# A fitted model's guesses (not calculations)

ferroelectric orthorhombic ZrO2, phosphorus on the oxygen site (P(O)) / an ML model of the study of a defect (r2SCAN, against HSE06's band edges) (remark: further charges may be stable) / defect's formation energy in mid-gap, under the growth that favours it: 3.79 eV